Machine-learning estimates, not calculations

Q: What does ML-estimated DFT-HSE06 give for Cu on Hf's site next to Na on Hf's site in HfO2 (Pca21)?
A: The association energy for neutral pair from neutral constituents (positive means attraction) is 1.42 eV.

Q: What does ML-predicted DFT-HSE06 give for Cu_Ge–Si_Ge in α-quartz GeO₂ (#152) (remark: shallow levels aren't counted)?
A: The (+1/0) CTL below the CBM is 4.8 eV.

Q: What does ML-estimated DFT-HSE06 give for P_O–Zn_Al in alpha-Al₂O₃ (#167)?
A: The association energy for neutral pair from neutral constituents (positive means attraction) is 2.63 eV.

Q: What does ML-predicted DFT-r2SCAN give for Hf migration by the interstitial mechanism in BeO (P63mc) (wurtzite, charge +4)?
A: The migration barrier is 3.03 eV.